ML estimates for possibly hypothetical materials:

| Crystal | Symmetry | Case | Theory | Remark | Result |
|---|---|---|---|---|---|
| single-layer WSSe (Se side down) in contact with PdBi2 | - | - | ML-r2SCAN+rVV10 with HSE06 band edges | this method failed a lab check | Ec − EF at the interface 0.66 eV |
| P-6m2 WC(11-20) on P4/nmm PbClF(001) | - | - | ML-r2SCAN+rVV10 with HSE06 band edges | this method failed a lab check | Ec − EF at the interface 0.81 eV |
| YRu2Sb2 | No. 139 | - | ML-r2SCAN meta-GGA | - | modulus of elasticity in shear 50 GPa |
| Ga2S3 | No. 9 | Sm-on-Ga substitution, Δμ at the growth limit of lowest defect ΔHf | ML-r2SCAN+rVV10 with HSE06 band edges | further charges may be stable | formation energy with the Fermi level at midgap 1.56 eV |